a-Al0.47Si0.45B0.08O0.441N0.856
functional: ML-r2SCAN+rVV10
remark: a learned potential made the glass
Young's modulus of elasticity: 200 GPa

a-Si39Ge7W54
functional: ML-r2SCAN+rVV10
remark: a learned potential made the glass
Young's modulus of elasticity: 204 GPa

amorphous 45TeO2-38ZrO2-17SiO2 (mol%)
functional: ML-r2SCAN+rVV10
remark: a learned potential made the glass
Young's modulus of elasticity: 64 GPa

a-Sb17Se58Te9S16
functional: ML-r2SCAN+rVV10
remark: a learned potential made the glass
Young's modulus of elasticity: 16.2 GPa

amorphous 48.8B2O3-45ZnO-6.2Al2O3 (mol%)
functional: ML-r2SCAN+rVV10
remark: a learned potential made the glass
Young's modulus of elasticity: 60 GPa

amorphous W64Fe36
functional: ML-r2SCAN
remark: a learned potential made the glass; the modulus is about 15% above a fully relaxed glass's
Young's modulus of elasticity: 198 GPa

a-La44Se24S32
functional: ML-r2SCAN+rVV10
remark: a learned potential made the glass
Young's modulus of elasticity: 51.9 GPa

amorphous S61Ge8Se31
functional: ML-r2SCAN+rVV10
remark: a learned potential made the glass
Young's modulus of elasticity: 10.6 GPa

Fe65B18Co14P3 amorphous alloy
functional: ML-r2SCAN
remark: a learned potential made the glass; the modulus is about 15% above a fully relaxed glass's
Young's modulus of elasticity: 172 GPa

Co70Ni11Ta19 amorphous alloy
functional: ML-r2SCAN
remark: a learned potential made the glass; the modulus is about 15% above a fully relaxed glass's
Young's modulus of elasticity: 167 GPa

a-Ge4Te90Se6
functional: ML-r2SCAN+rVV10
remark: a learned potential made the glass
Young's modulus of elasticity: 18.8 GPa

amorphous 40.5ZrO2-40.5TiO2-19Ta2O5 (mol%)
functional: ML-r2SCAN+rVV10
remark: a learned potential made the glass
Young's modulus of elasticity: 114 GPa